Estimates, from a fitted model

# ML-estimated melting temperature [kelvin]; ML-estimated Debye θ [K]; ML-estimated volume modulus [GPa]; ML-estimated formation enthalpy [eV atom⁻¹]; ML-estimated thermal conductivity [W/(m K)]
La2O7Tc2 | 2053, 437, 156, -2.75, 3.49
MgNa2P2S8Sr | 1032, 286, 31.4, -1.18, 1.22
Ir0.6Rh0.4 | 2337, 442, 317, -0.01, 146
InCl3 (indium(III) chloride) | 681, 166, 13.4, -1.40, 1.69
Cu8SnS6 | 1231, 269, 72, -0.31, 0.96
SbCu | 805, 241, 71, -0.03, 36.8
O4Re | 423, 179, 15.8, -1.37, 3.54
I6K3La | 825, 116, 11.2, -1.69, 0.58
P2S5 (phosphorus pentasulfide) | 549, 210, 10.4, -0.24, 3.58
BSe2 | 658, 175, 13.6, -0.22, 5.1
Cs3SmI6 | 949, 96.0, 9.9, -1.75, 0.438
Pr2V6TeO20 | 1210, 332, 63, -2.57, 1.86
Lu6Pt9SiTi | 2144, 242, 165, -1.15, 8.6
cubic Cl6Cs3Eu (Fm-3m) | 985, 131, 14.6, -2.37, 0.89
Cu2HgBaS4 | 1116, 234, 56, -0.80, 0.76
H3Se3Y | 716, 212, 24.4, -0.79, 1.82
Fe2MgO5Sn | 1833, 501, 161, -2.02, 4.86
Gd2.9Nd0.1Ga5O12 (Ia-3d) | 2034, 510, 172, -2.88, 5.8
Rb3TlI6 | 639, 93.8, 9.8, -1.19, 0.336
La2Pt17 | 2078, 244, 211, -0.37, 26.2
HoS0.99O0.01 | 2554, 264, 100, -2.27, 31.7
LuGaO3 | 2217, 462, 187, -3.11, 9.9
Pb7Ru3 | 1005, 152, 78, 0.08, 6.7
GdTl2 | 1310, 155, 55, -0.43, 13.6
GaHg2I5 | 552, 104, 14.6, -0.48, 0.460
BrI3 | 343, 103, 7.8, -0.13, 0.66
Cu2Sn | 957, 289, 103, -0.05, 90
GdTi2 | 1593, 260, 70, -0.06, 9.8
tetragonal Si0.2Co0.8O2 (P4_2/mnm) | 1222, 535, 141, -1.40, 7.4
Rb4SiO4 (rubidium orthosilicate) | 1095, 225, 37.2, -2.29, 0.84
Br3O2SbSn2 | 684, 163, 22.0, -1.12, 0.91
Cl6EuRb3 | 979, 153, 16.4, -2.35, 1.08